Neither calculated nor measured, every value below is a machine-learned model's estimate of what the named method would find. Some random noise has been added.

Here the binding energy (positive if they attract) (between neutral defects) for substitutional Al next to interstitial Li in cubic diamond (carbon) is given by ML-predicted DFT-HSE06 as 4.17 eV.
Result for a Ti interstitial defect next to a Cu dopant on a Si site in 4H-SiC, ML-predicted DFT-HSE06 level, binding energy (positive if they attract) (between neutral defects): 5.41 eV.
Estimated pair binding energy (energy of the isolated neutral defects minus that of the neutral pair) for the 1NN complex of the phosphorus-on-Se substitution with substitutional strontium on the Mo site in 1L-MoSe2 (ML-predicted DFT-HSE06): 0.2 eV.
The table lists the ML-predicted DFT-HSE06 binding energy (positive if they attract) (between neutral defects) for substitutional Y on the Zr site next to interstitial O in zircon-type ZrSiO4 as 1.1 eV.
The table lists the ML-predicted DFT-HSE06 binding energy of the complex for neutral pair from neutral constituents (positive = bound) for a Pt–La defect pair (Pt$_\text{i}$–La$_\text{In}$) in zincblende InP (No. 216) as 0.9 eV.
The ML-predicted DFT-HSE06 result for the binding energy (positive if they attract) (between neutral defects) of the Bi_O–F_i complex in B1 MgO is 1.0 eV.
The ML-predicted DFT-HSE06 value of the binding energy E_b (neutral defects, isolated defects minus complex) for a vacancy of Al next to F on O's site in rhombohedral LaAlO3 (R-3c) is about 5.1 eV.
ML-predicted DFT-HSE06 | a complex of Mn at an interstitial site and a Ti-for-Sc substitution (Mn_i–Ti_Sc) in C-type Sc2O3 | binding energy of the complex (isolated defects minus complex) for neutral defects | 0.7 eV
[ML-predicted DFT-HSE06] The pair binding energy (neutral charge states, negative if unbound) for the nearest-neighbour configuration of a vacant Mo site and the gold-on-Mo substitution in 1L-MoSe2 is 1.3 eV.
Checked the ML-predicted DFT-HSE06 pairwise binding energy for silicon on the Se sublattice paired with the hafnium-on-W substitution at nearest-neighbour distance in 1L-WSe2 (remark: all defects neutral) and got 0.7 eV.
The entry for the Pt_{i}-V_{In} associate in CuAu-I ordered In0.5Ga0.5As (#115, modeled as an ordered alloy) records the ML-predicted DFT-HSE06 pairing energy (positive means attraction) for neutral defects as about 3.18 eV.
Note on Mg on La's site next to Mn on La's site in rhombohedral LaAlO3 (R-3c): binding energy (positive if they attract) (between neutral defects) with ML-predicted DFT-HSE06 is about 0.3 eV.
With exchange and correlation described by ML-predicted DFT-HSE06, the binding energy (positive if they attract) (between neutral defects) for a pair made of substitutional ruthenium on the hafnium site and a niobium interstitial in hafnium oxide (HfO2) (Pca2_1) is 7.71 eV.
Result for Bi on As's site next to interstitial N in zinc-blende GaAs (F-43m), ML-predicted DFT-HSE06 level, binding energy (positive if they attract) (between neutral defects): 0.4 eV.
For the (Li_i + Ni_Ti) complex in anatase TiO2 (I4_1/amd, #141), we find the ML-predicted DFT-HSE06 binding energy (positive if they attract) (between neutral defects) to be 3.1 eV.
The ML-predicted DFT-HSE06 prediction for the E_bind (isolated defects minus complex) for neutral defects of N on O's site next to interstitial Cl in cubic Sc2O3 (Ia-3) is about 1.6 eV.
